Surrogate-model predictions

Compound & Symmetry & Case & Method & Remark & Result \\
\hline
cubic GaAs & - & barium-lithium pair (Ba$_\text{Ga}$–Li$_\text{i}$) & estimated HSE06 & shallow levels aren't counted & (0/+1) charge transition level above the VBM 0.1 eV \\
wurtzite GaN & - & fluorine-niobium pair (F$_\text{N}$–Nb$_\text{Ga}$) & estimated HSE06 & shallow levels aren't counted & (0/+1) charge transition level above the VBM 2.61 eV \\
diamond cubic Si & - & indium-palladium pair (In$_\text{Si}$–Pd$_\text{Si}$) & ML-estimated HSE06 & shallow levels aren't counted & acceptor ionization energy (−1/0) 0.76 eV \\
α-quartz SiO2 & P3221 & Lu on Si's site next to Lu on Si's site & ML-predicted HSE06 & shallow levels aren't counted & (−2/−1) charge transition level above the VBM 3.55 eV \\
theta-Al$_2$O$_3$ & C2/m & sulfur-zirconium pair (S$_\text{O}$–Zr$_\text{Al}$) & estimated HSE06 & shallow levels aren't counted & (0/+1) charge transition level above the VBM 5.05 eV \\
beta-Ga2O3 & C2/m & Al on Ga's site next to Fe on Ga's site & ML-HSE06 & shallow levels aren't counted & (0/+1) charge transition level above the VBM 0.67 eV \\
ZnTe & F-43m & Mn on Zn's site next to S on Te's site & estimated HSE06 & shallow levels aren't counted & (0/+1) charge transition level above the VBM 0.06 eV \\
monoclinic HfO$_2$ & - & potassium-lithium pair (K$_\text{i}$–Li$_\text{i}$) & ML-estimated HSE06 & shallow levels aren't counted & (0/+2) charge transition level above the VBM 5.07 eV \\
cubic In$_2$O$_3$ & - & complex of interstitial hydrogen and interstitial vanadium & surrogate HSE06 & shallow levels aren't counted & (+1/+2) charge transition level above the VBM 2.53 eV \\
zinc-blende GaP & - & carbon-gallium pair (C$_\text{i}$–Ga$_\text{i}$) & ML-predicted HSE06 & shallow levels aren't counted & (+1/+2) charge transition level above the VBM 0.23 eV \\
rutile SnO$_2$ & - & boron-hafnium pair (B$_\text{Sn}$–Hf$_\text{Sn}$) & surrogate HSE06 & shallow levels aren't counted & (+1/+2) charge transition level above the VBM 0.23 eV \\
rhombohedral LaAlO$_3$ & R$\bar{3}$c & germanium-hydrogen pair (Ge$_\text{La}$–H$_\text{i}$) & ML-predicted HSE06 & shallow levels aren't counted & (−3/−2) charge transition level above the VBM 5.21 eV \\
cubic C & Fd$\bar{3}$m & platinum-vacancy pair (Pt$_\text{C}$–V$_\text{C}$) & ML-predicted HSE06 & shallow levels aren't counted & (0/+1) charge transition level above the VBM 1.04 eV \\
2H-MoS2 & P63/mmc & F on S's site next to interstitial vanadium (V, which isn't a vacancy) & surrogate HSE06 & shallow levels aren't counted & (0/+1) charge transition level above the VBM 1 eV \\
β-Si$_3$N$_4$ & P6$_3$/m & iron-potassium pair (Fe$_\text{Si}$–K$_\text{i}$) & ML-HSE06 & shallow levels aren't counted & acceptor ionization energy (−1/0) 3.08 eV \\
2H-WS$_2$ & - & germanium-rhenium pair (Ge$_\text{W}$–Re$_\text{W}$) & surrogate HSE06 & shallow levels aren't counted & acceptor ionization energy (−1/0) 0.19 eV \\
HfZrO4 & Pc & Be on Zr's site next to Ga on Hf's site, an ordered alloy & ML-estimated HSE06 & shallow levels aren't counted & (−3/−1) charge transition level above the VBM 1.71 eV \\
zinc-blende InP & F-43m & Al on In's site next to interstitial vanadium (V, which isn't a vacancy) & estimated HSE06 & shallow levels aren't counted & (0/+1) charge transition level above the VBM 1.27 eV \\
cubic MgO & Fm$\bar{3}$m & tin-vacancy pair (Sn$_\text{Mg}$–V$_\text{Mg}$) & ML-estimated HSE06 & shallow levels aren't counted & (0/+1) charge transition level above the VBM 0.45 eV \\
sphalerite (ZnS) & - & carbon-vacancy pair (C$_\text{S}$–V$_\text{Zn}$) & surrogate HSE06 & shallow levels aren't counted & (0/+1) charge transition level above the VBM 0.78 eV \\
cubic BN & - & gallium-selenium pair (Ga$_\text{B}$–Se$_\text{N}$) & surrogate HSE06 & shallow levels aren't counted & acceptor ionization energy (−1/0) 5.48 eV \\
hexagonal La$_2$O$_3$ & - & boron-copper pair (B$_\text{La}$–Cu$_\text{La}$) & ML-predicted HSE06 & shallow levels aren't counted & (+1/+2) charge transition level above the VBM 0.55 eV \\
wurtzite BeO & P6$_3$mc & bromine-titanium pair (Br$_\text{O}$–Ti$_\text{Be}$) & estimated HSE06 & shallow levels aren't counted & (0/+1) charge transition level above the VBM 7.36 eV \\
cubic Cu$_2$O & Pn$\bar{3}$m & carbon-vacancy pair (C$_\text{O}$–V$_\text{O}$) & ML-estimated HSE06 & shallow levels aren't counted & acceptor ionization energy (−1/0) 0.98 eV \\
wurtzite AlN & P6$_3$mc & tin-vacancy pair (Sn$_\text{Al}$–V$_\text{N}$) & estimated HSE06 & shallow levels aren't counted & (0/+1) charge transition level above the VBM 3.33 eV \\
zircon-type ZrSiO$_4$ & - & scandium-nitrogen pair (Sc$_\text{Zr}$–N$_\text{i}$) & ML-estimated HSE06 & shallow levels aren't counted & (−3/−2) charge transition level above the VBM 5.39 eV \\
baddeleyite (ZrO$_2$) & - & germanium-silicon pair (Ge$_\text{Zr}$–Si$_\text{Zr}$) & surrogate HSE06 & shallow levels aren't counted & (+1/+2) charge transition level above the VBM 0.35 eV \\
4H-SiC & - & chlorine-sodium pair (Cl$_\text{C}$–Na$_\text{i}$) & ML-predicted HSE06 & shallow levels aren't counted & (+1/+2) charge transition level above the VBM 2.07 eV \\
CaF2 & Fm-3m & Nb on Ca's site next to Ta on Ca's site & ML-HSE06 & shallow levels aren't counted & (+1/+2) charge transition level above the VBM 6.7 eV \\
alpha-Ge & - & bismuth-chromium pair (Bi$_\text{Ge}$–Cr$_\text{i}$) & ML-predicted HSE06 & shallow levels aren't counted & (0/+1) charge transition level above the VBM 0.74 eV \\
Si2N2O & Cmc21 & Li on Si's site next to O on N's site & ML-HSE06 & shallow levels aren't counted & acceptor ionization energy (−1/0) 1.79 eV \\
ceria (CeO$_2$) & - & fluorine-antimony pair (F$_\text{O}$–Sb$_\text{Ce}$) & surrogate HSE06 & shallow levels aren't counted & (0/+2) charge transition level above the VBM 2.74 eV \\